Values estimated by a neural network for real and hypothetical materials (not first-principles results).

| Formula | Space group | Method | Work function [eV] |
|---|---|---|---|
| (001) monoclinic Hf₂Fe₉Mo₄Ir₃ surface | C2/c | ML-r2SCAN | 4.38 |
| (101̄) monoclinic Mg₃Al₃Ag₁₂Pt₃Rh surface | Pm | ML-r2SCAN | 4.26 |
| (011) orthorhombic SrMg₃Sc₃Pt₃ surface | Pmmm | ML-r2SCAN | 2.94 |
| (111) monoclinic Sc₂Pd₃Si₅ surface | C2/c | ML-r2SCAN | 4.30 |